ML-DFT (r2SCAN) gives monoclinic Ag6Ga2AlLa2Ba4 [C2/m, No. 12] an rms Fermi velocity ⟨v_F²⟩^(1/2) of 2.8 ×10⁵ m/s.

ML-DFT (r2SCAN) gives hexagonal Ga3CoY3Ge2 [P-62m, No. 189] an rms Fermi velocity ⟨v_F²⟩^(1/2) of 4.7 ×10⁵ m/s.

ML-DFT (r2SCAN) gives tetragonal HoCo2B2Ru [I4/mmm, No. 139] an rms Fermi velocity ⟨v_F²⟩^(1/2) of 3.8 ×10⁵ m/s.

ML-DFT (r2SCAN) gives trigonal SnCu5In2Sr4 [P-3m1, No. 164] an rms Fermi velocity ⟨v_F²⟩^(1/2) of 5.0 ×10⁵ m/s.

ML-DFT (r2SCAN) predicts that trigonal Sn5Ce3 [P31m, No. 157] has an rms Fermi velocity ⟨v_F²⟩^(1/2) of 2.3 ×10⁵ m/s.

ML-DFT (r2SCAN) gives monoclinic Mn2VB [P2_1/c, No. 14] an rms Fermi velocity ⟨v_F²⟩^(1/2) of 2.1 ×10⁵ m/s.

ML-DFT (r2SCAN) predicts that tetragonal Al2MoZr5 [I4/mmm, No. 139] has an rms Fermi velocity ⟨v_F²⟩^(1/2) of 3.5 ×10⁵ m/s.

ML-DFT (r2SCAN) predicts that tetragonal Ir6AuCo [P4/mmm, No. 123] has an rms Fermi velocity ⟨v_F²⟩^(1/2) of 4.0 ×10⁵ m/s.